Neural-network predictions for known or invented materials.

When ScGa3O6 [R3] is calculated with ML-r²SCAN, the shear modulus μ is 91 GPa.
We ran ML-r²SCAN on SrLa4Ga6Fe10B3 [#1] and found that its shear modulus μ is 41.8 GPa.
We ran ML-r²SCAN on Ta2CuPbBr2O12 [#88] and found that its shear modulus μ is 43.6 GPa.
When Ni2CuAl5 [R-3m] is calculated with ML-r²SCAN, the shear modulus μ is 78 GPa.